Output of a DFT surrogate (not simulated directly).

With ML-r2SCAN+rVV10, we obtain for Al3SbP2 (#115) (remark: without LO-TO splitting) a highest phonon wavenumber at q = 0 (without LO–TO splitting) of 447 cm⁻¹.

Calculations on the (001) surface of RbNaTe (P4/nmm) with ML-DFT-r2SCAN yield an ionization potential (IP) of 3.34 eV.

With ML-r2SCAN+rVV10, we obtain for amorphous W67Ta33 oxide (remark: a learned potential made the glass) an E-modulus of 47.9 GPa.

With ML-r2SCAN+rVV10, we obtain for a-Hf33B35H32 (2.146 g/cc) (remark: a learned potential made the glass) a formation energy of -0.41 eV per atom.

Calculations on the (010) face of KCdAuS2 (#13) (from the bulk band edges) with ML-DFT-HSE06 yield an ionization potential (IP) of 5.16 eV.

Calculations on bilayer TaMn2S3 with ML-r2SCAN+rVV10 (remark: this method failed a lab check) yield an interlayer separation energy of 0.343 J m-2.

With ML-DFT-HSE06, we obtain for Fr4Mg3H10 (#64) an estimated energy band gap of 4.02 eV.

Calculations on monolayer PtTe2 on TiSe2 with ML-r2SCAN+rVV10 yield an unrelaxed work of adhesion of 0.30 J m-2.

Calculations on a-(SiO2)0.732(B2O3)0.128(P2O5)0.091(ZrO2)0.049 with ML-r2SCAN+rVV10 (remark: a learned potential made the glass) yield a ρ of 2.29 g/cm³.

With ML-DFT-r2SCAN, we obtain for the (10-17) face of Bi2Ge4Se7 (#166) a surface formation energy of 0.22 J m-2.

With ML-r2SCAN+rVV10 with HSE06 band edges, we obtain for AgMg(110) on Sc2Si2O7(110) (thortveitite structure) an n-type Schottky barrier height of 1.32 eV.

With ML-DFT-r2SCAN, we obtain for the (01-12) surface of La3NdHf4O14 (R-3m) a surface formation energy of 1.40 J m-2.